Surrogate-model predictions

Task: estimate the estimated HSE06 result for the (La_Hf + Fe_i) complex in monoclinic HfO2 (remark: shallow levels aren't counted).
Answer: transition level above valence band (+3/+2) 1.02 eV

Q: What does ML-predicted HSE06 give for F on O's site next to interstitial Mn in β-Ga2O3 (C2/m) (remark: shallow levels aren't counted)?
A: The transition level above valence band (+3/+2) is 2.21 eV.

Task: estimate the ML-HSE06 result for the (Ca_Zr + Zr_i) complex in monoclinic ZrO2.
Answer: binding energy (positive if they attract) (Fermi level at the conduction band's bottom) 0.22 eV

Task: estimate the estimated HSE06 result for the (Ag_C + B_C) complex in C (No. 227).
Answer: binding energy (positive if they attract) (Fermi level at the conduction band's bottom) -2.91 eV

Task: estimate the surrogate HSE06 result for Nb on B's site next to interstitial vanadium (V, which isn't a vacancy) in cubic BAs (F-43m) (remark: shallow levels aren't counted).
Answer: transition level above valence band (+1/0) 1.29 eV

Task: estimate the estimated HSE06 result for the (S_Si + Na_i) complex in c-Si.
Answer: binding energy (positive if they attract) (S_Si(0) + Na_i(+1) + e⁻ → S_Si–Na_i(0)) 0.78 eV

Q: What does ML-estimated HSE06 give for the (In_Al + Cl_i) complex in α-Al2O3 (remark: shallow levels aren't counted)?
A: The transition level above valence band (-1/-3) is 7.87 eV.

Task: estimate the estimated HSE06 result for Sr on La's site next to Ti on La's site in hexagonal La2O3 (P-3m1) (remark: shallow levels aren't counted).
Answer: transition level above valence band (-1/-2) 4.55 eV

Task: estimate the ML-HSE06 result for the (Na_Zn + N_i) complex in sphalerite ZnTe (remark: shallow levels aren't counted).
Answer: transition level above valence band (-1/-2) 1.03 eV

Q: What does surrogate HSE06 give for the (Sn_Sr + Y_Ti) complex in antiferrodistortive TiSrO3?
A: The binding energy (positive if they attract) (Sn_Sr(0) + Y_Ti(-1) → Sn_Sr–Y_Ti(-1)) is 0.05 eV.

Task: estimate the estimated HSE06 result for interstitial C diffusion in ordered zinc-blende Si0.5Ge0.5 (doubly positive).
Answer: migration barrier 0.88 eV

Q: What does ML-estimated r2SCAN give for interstitial H diffusion in bulk 2H-MoS2 (singly negative)?
A: The migration barrier is 0.65 eV.